Please note that all values here are machine-learned estimates of the indicated method's results, not actual calculations or measurements. Some random noise has been added.

ML-predicted r2SCAN puts the work of separation (relaxed separated slabs minus the joined interface, per unit area, with the impurity on its preferred side) for Pd(111) on rutile-type SnO2(110) with 6.2 atoms of F per square nanometre where the two meet (remark: not checked against measurements) at 1.46 J/m2.
In ML-predicted HSE06, the neutral complex binding energy associated with Y2O3 (Ia-3) containing substitutional P on the O site and interstitial Hf as nearest neighbours is 4.4 eV.
ML-predicted r2SCAN energy of segregation (dopant at the optimal interface site minus dopant in the semiconductor) for Bi on a host lattice site at the buried interface of La (fcc)-covered Si(111) (remark: an idealized interface): -0.5 eV.
Method: ML-predicted r2SCAN; property: relaxed separation energy per unit area; structure: a layer of Li(110) on a substrate of B-ended aluminium diboride-type TiB2(0001) with 2/3 ML of Al sandwiched between them (remark: not checked against measurements); value: 2.26 J/m².
ML-predicted r2SCAN predicts the relaxed work of separation (cost per unit area of detaching the film, with the impurity on the more favourable face) for the Ir(001)-on-rock salt-type NaF(001) interface carrying Zr impurities at 6.4e14 cm⁻² (remark: not checked against measurements) to be 0.7 J/m².
We report the ML-predicted HSE06 neutral complex binding energy for a complex of an adsorbed Zn atom and Li occupying one W site at nearest-neighbour separation in monolayer WSe2 as 2.7 eV.
For the segregation energy per dopant atom for the Na/SiGe(110) interface with interstitial Cu (remark: an idealized interface), the ML-predicted r2SCAN value is about -1.1 eV.
System: a single N interstitial where Os meets Si(001) (remark: an idealized interface); functional: ML-predicted r2SCAN; segregation energy (final minus initial energy as the dopant leaves the semiconductor interior for the best interface site): -2.5 eV.
The predicted segregation energy (final minus initial energy as the dopant leaves the semiconductor interior for the best interface site) for substitutional P placed at the TaRh3 (relaxed from COD 1537859)-on-Si(110) interface (remark: an idealized interface), using ML-predicted r2SCAN, is -1.2 eV.
Density functional theory with ML-predicted HSE06 puts the neutral binding energy (referenced to the two isolated neutral defects, positive if pairing is favoured) for a defect pair in α-Al2O3 with an empty Al lattice site next to Cu occupying one Al site at 0.9 eV.
The ML-predicted r2SCAN data give the segregation energy for TaSi2 on Ge(111) with one Cu atom in an interstitial position at the interface (remark: an idealized interface) as -1.6 eV.
ML-predicted HSE06 puts the stepwise interstitial binding energy for an extra Al atom between lattice sites trapped by the dopant-decorated vacancy BiV in silicon (remark: all defects neutral) at 4.7 eV.
Result for an interstitial Pt atom placed at the ScPt3-on-Ge(001) interface (remark: an idealized interface), ML-predicted r2SCAN level, minimum segregation energy (interface minus semiconductor interior, at the most favourable site): about -1.1 eV.
In the ML-predicted r2SCAN description of the Sn-on-Si substitution at the interface between Ti3Ir and Si(110) (remark: an idealized interface), the interface segregation energy (referenced to the dopant inside the semiconductor, negative if the best interface site attracts it) is -0.5 eV.
